## Ni3Si(111) with a RuO2(110) overlayer
ML-r2SCAN+rVV10 results
remark: this method failed a lab check
work of interfacial separation: 2.5 J m⁻²

## SrCuAs(0001) with a CaMg2Sb2(0001) overlayer, lattice match 3
ML-r2SCAN+rVV10 results
remark: this method failed a lab check
work of interfacial separation: 1.0 J m⁻²

## La10Si8O3(10-10) with a CsAu(110) overlayer
ML-r2SCAN+rVV10 results
remark: this method failed a lab check
work of interfacial separation: 1.0 J m⁻²

## CdTe(111)B with a CsH(100) overlayer
ML-r2SCAN+rVV10 results
remark: this method failed a lab check
work of interfacial separation: 0.8 J m⁻²